Surrogate-model predictions

Cu3Ge(100)/CaAg(010) interface by estimated r²SCAN+rVV10 => ideal work of separation 1.76 J m-2
Pm-3m TiRe(100) on F-43m CuI(100) by estimated r²SCAN+rVV10 (remark: this method failed a lab check: work of separation) => ideal work of separation 1.83 J m-2